Estimates, from a fitted model

Columns: ML-estimated static permittivity; ML-estimated band gap [eV]; ML-estimated highest zone-center phonon frequency [THz]; ML-estimated volume per atom [Å^3]
KLaHf2O6 32.3 5.45 23.8 13.94
PrGeAsO6 12.8 4.97 24.1 12.18
Sr2LaCu2BO7 16.8 1.85 30.8 12.78
Sr3Er4TiZn2O13 20.2 3.86 21.4 12.99
Be0.04Mg0.96O 10.1 7.77 15.8 9.22
Sr2InSbSe6 24.8 1.67 6.85 27.8
CaIF 8.3 6.21 10.3 25.0
BiH3 10.0 2.29 72.2 16.32
Ca3GeI2O4 8.4 4.56 23.2 20.8
NaDy(SO4)2 7.7 7.24 36.4 12.65
Sr3Nb2NiO9 29.5 3.27 25.1 12.63
Tl3PO3 (R3m, rhombohedral) 16.2 2.56 24.4 19.72
perovskite InCoO3 (Pnma, orthorhombic) 18.1 1.49 19.7 10.06
SrCa2Si3O9 8.7 7.15 32.5 12.95
Nd2MnNiO6 18.5 1.47 19.3 11.34
Sr3CaNb2O9 (P-3m1) 37.5 3.85 25.0 13.88